Machine-learning estimates for materials that may not exist (not simulated directly).

Pnma YCuS2(100) with a P4/nmm LaSF(001) overlayer / ML-r2SCAN+rVV10 (remark: this method failed a lab check) / ideal work of separation (W_sep): 0.7 J/m2
P42/mnm SnO2(100) with a Fm-3m LiBr(110) overlayer / ML-r2SCAN+rVV10 (remark: this method failed a lab check) / ideal work of separation (W_sep): 0.6 J/m2
Pnma Sb2S3(100) with a P4/nmm LaOBr(001) overlayer / ML-r2SCAN+rVV10 (remark: this method failed a lab check) / ideal work of separation (W_sep): 0.2 J/m2
P-4m2 HgCdTe2(001) [zincblende (100)] with a Pnma SrSnO3(010) overlayer / ML-r2SCAN+rVV10 (remark: this method failed a lab check) / ideal work of separation (W_sep): 0.7 J/m2
P-3m1 MgCl2(0001) with a P63/mmc TaS2(0001) overlayer / ML-r2SCAN+rVV10 (remark: this method failed a lab check) / ideal work of separation (W_sep): 0.2 J/m2
Pbam Bi2Al4O9(010) with a P63mc AlN(10-10) overlayer / ML-r2SCAN+rVV10 (remark: this method failed a lab check) / ideal work of separation (W_sep): 1.3 J/m2
I4/mmm Bi2O2Se(112) on Pm-3m LuTe(100), fit 4 / ML-r2SCAN+rVV10 (remark: this method failed a lab check) / ideal work of separation (W_sep): 2.8 J/m2
Fm-3m LuS(100) on I4/mmm Pt2Si(112) / ML-r2SCAN+rVV10 (remark: this method failed a lab check) / ideal work of separation (W_sep): 2.6 J/m2
P6/mmm TaB2(0001) with a Pm-3m CuAu3(100) overlayer / ML-r2SCAN+rVV10 (remark: this method failed a lab check) / ideal work of separation (W_sep): 4.3 J/m2
Im-3m Li(100) on P63mc CdSe(0001)A, fit 2 / ML-r2SCAN+rVV10 (remark: this method failed a lab check) / ideal work of separation (W_sep): 1.5 J/m2
I41/amd YSi2(001) with a P-3m1 ZrSe2(0001) overlayer / ML-r2SCAN+rVV10 (remark: this method failed a lab check) / ideal work of separation (W_sep): 0.5 J/m2
P-6m2 WC(10-10) on R-3m LiCoO2(10-14) / ML-r2SCAN+rVV10 (remark: this method failed a lab check) / ideal work of separation (W_sep): 2.4 J/m2
Pmc21 ScAlN2(010) [wurtzite (10-10)] on P4/mmm Ba2Nb5O9(001) / ML-r2SCAN+rVV10 (remark: this method failed a lab check) / ideal work of separation (W_sep): 1.9 J/m2
P4/nmm HfSiS(001) with a P42/mnm MnF2(110) overlayer / ML-r2SCAN+rVV10 (remark: this method failed a lab check) / ideal work of separation (W_sep): 0.5 J/m2
I41md NbP(101) on Fd-3m La2Zr2O7(110) / ML-r2SCAN+rVV10 (remark: this method failed a lab check) / ideal work of separation (W_sep): 1.0 J/m2
P-4m2 AlInAs2(100) [zincblende (110)] with a Fm-3m Ir2P(110) overlayer / ML-r2SCAN+rVV10 (remark: this method failed a lab check) / ideal work of separation (W_sep): 2.5 J/m2
P2/c ScNbO4(11-1) with a Pm-3m NbRh3(100) overlayer / ML-r2SCAN+rVV10 (remark: this method failed a lab check) / ideal work of separation (W_sep): 2.1 J/m2
Fm-3m Pt(111) on P63/mmc MoTe2(0001) / ML-r2SCAN+rVV10 (remark: this method failed a lab check) / ideal work of separation (W_sep): 1.4 J/m2
Fm-3m TiC(100) on F-43m GaAs(100) / ML-r2SCAN+rVV10 (remark: this method failed a lab check) / ideal work of separation (W_sep): 1.4 J/m2
Cmcm MgTi2O5(001) with a Pm-3m LuMg(110) overlayer / ML-r2SCAN+rVV10 (remark: this method failed a lab check) / ideal work of separation (W_sep): 2.8 J/m2
P63/mmc C(0001) with a P-3m1 BaMg2As2(0001) overlayer / ML-r2SCAN+rVV10 (remark: this method failed a lab check) / ideal work of separation (W_sep): 0.4 J/m2
Fm-3m Cu(100) with an Immm Li2PdO2(011) overlayer, coincidence cell 3 / ML-r2SCAN+rVV10 (remark: this method failed a lab check) / ideal work of separation (W_sep): 1.2 J/m2
Pnma CaTiO3(010) with an I222 Ag2BaSnSe4(001) overlayer / ML-r2SCAN+rVV10 (remark: this method failed a lab check) / ideal work of separation (W_sep): 0.6 J/m2
Pa-3 RuTe2(100) with a Fm-3m NbN(100) overlayer / ML-r2SCAN+rVV10 (remark: this method failed a lab check) / ideal work of separation (W_sep): 1.2 J/m2
Pnma LaYO3(100) with a F-43m InP(110) overlayer / ML-r2SCAN+rVV10 (remark: this method failed a lab check) / ideal work of separation (W_sep): 1.4 J/m2
Pnma Sb2S3(100) with a R-3 Pd20Te7(11-20) overlayer / ML-r2SCAN+rVV10 (remark: this method failed a lab check) / ideal work of separation (W_sep): 0.9 J/m2
Pm-3m Ca3SnO(110) with a F-43m AlAs(100) overlayer / ML-r2SCAN+rVV10 (remark: this method failed a lab check) / ideal work of separation (W_sep): 1.4 J/m2
P63/mmc TlInS2(10-10) with a P6/mmm TaB2(10-12) overlayer / ML-r2SCAN+rVV10 (remark: this method failed a lab check) / ideal work of separation (W_sep): 1.9 J/m2
Im-3m Nb(110) on P63/mmc Nb2AlC(0001) / ML-r2SCAN+rVV10 (remark: this method failed a lab check) / ideal work of separation (W_sep): 5.1 J/m2
P-62m CaAgAs(0001) with a Cmcm Nb2B3(010) overlayer / ML-r2SCAN+rVV10 (remark: this method failed a lab check) / ideal work of separation (W_sep): 2.3 J/m2
P42/mnm FeF2(001) with a Fm-3m Rh(110) overlayer / ML-r2SCAN+rVV10 (remark: this method failed a lab check) / ideal work of separation (W_sep): 1.7 J/m2
Pm-3m TiRe(100) with a Fd-3m Si(100) overlayer / ML-r2SCAN+rVV10 (remark: this method failed a lab check) / ideal work of separation (W_sep): 5.0 J/m2